Machine-learning estimates for real and hypothetical materials (not calculations):

According to ML-r²SCAN, W–Co–Nb–Ca metallic glass (34 at.% W, 30 at.% Co, 24 at.% Nb and 12 at.% Ca) (remark: a learned potential made the glass) has a formation energy of 0.33 eV/atom.